All values below are estimates from a machine-learned model of what the named method would give, not calculations or measurements. Some random noise has been added.

Here the pairing energy for neutral pair from neutral constituents (positive means attraction) for the Ga–Sr complex (Ga_Ge–Sr_Ge) in zincblende Si₀.₅Ge₀.₅ (F4̄3m, No. 216, long-range-ordered alloy) is given by ML-HSE06 hybrid DFT as about 0.65 eV.
The segregation energy per atom (most stable interface position minus a position inside the semiconductor) for the Sn_Si substitutional defect at the interface between a-Hf0.7Al0.3O1.59N0.18 and SiGe(001) (remark: an idealized interface; a learned potential made the glass), according to ML-r2SCAN meta-GGA, is -0.1 eV.
ML-HSE06 hybrid DFT | a defect pair of silver on a lattice site and bismuth on a lattice site in diamond cubic Si (Fd-3m) | binding energy Eb for neutral pair from neutral constituents (> 0 is attractive) | about 1.3 eV
For reference, the ML-HSE06 hybrid DFT incremental interstitial binding energy for the defect in α-germanium made by adding the C interstitial to the Ga2V cluster (remark: all defects neutral) is 4.94 eV.
If you need the E_bind (neutral defects, positive if bound) for B on Si's site next to interstitial Cr in zinc-blende SiGe (F-43m, an ordered alloy), ML-HSE06 hybrid DFT gives 1.46 eV.
For a system consisting of an interface holding B at a coverage of 0.23 ML between Ru(0001) and In2O3(0001) (corundum structure) (remark: this method failed a lab check: a work of adhesion's change between two substrates), the ML-r2SCAN+rVV10 relaxed adhesion energy (work per area to split the interface, minimized over which surface keeps the impurity) is 2.53 J/m2.
Evaluating the pair dissociation energy (energy needed to split the neutral pair into isolated neutral defects) for a single P atom replacing W next to a vacancy on the W sublattice in single-layer WSe2 with ML-HSE06 hybrid DFT gives 1.16 eV.
This section concerns a Mo dopant on a Sc site adjacent to a F dopant on an O site in cubic scandia (Ia-3), whose binding energy for neutral defects (positive means attraction) in ML-HSE06 hybrid DFT is 0.4 eV.
Question: For an interface between TiPdGe (relaxed from COD 8102974) and SiGe(001) containing interstitial W (remark: an idealized interface), what is the best-site segregation energy (interface minus semiconductor interior) in ML-r2SCAN meta-GGA? Answer: about -2.5 eV.
For a lithium interstitial defect neighboring arsenic incorporated on the sulfur sublattice in 2H-tungsten(IV) sulfide, the ML-HSE06 hybrid DFT binding energy (positive if they attract) (between neutral defects) is 1.59 eV.
As for In(101) in contact with Ta2O5(111) (B-type pentoxide structure) across an interface containing 1.3e15 Mn atoms per square centimetre (remark: this method failed a lab check: a work of adhesion's change between two substrates), the relaxed work of adhesion with ML-r2SCAN+rVV10 comes out at 1.23 J/m2.
The ML-HSE06 hybrid DFT prediction for the association energy (neutral defects, > 0 is attractive) of a pair made of a strontium dopant on a boron site and a molybdenum dopant on a boron site in hexagonal BN is about 1.9 eV.
Density functional theory with ML-HSE06 hybrid DFT puts the binding energy (positive if they attract) (between neutral defects) for the (Li(Sn) + Cl(O)) complex in rutile SnO2 (P42/mnm, No. 136) at about 4.36 eV.
Our ML-HSE06 hybrid DFT estimate of the binding energy (positive if they attract) (between neutral defects) for the (Cu<sub>i</sub> + Zr<sub>i</sub>) complex in zincblende Si<sub>0.5</sub>Ge<sub>0.5</sub> (F-43m, an ordered alloy) is about 0.6 eV.
Property: trap binding energy (last interstitial only, all species neutral, positive if trapped); system: Ge containing Ag at an interstitial site attached to the vacancy-centred BeV cluster; ML-HSE06 hybrid DFT value: 3.5 eV.
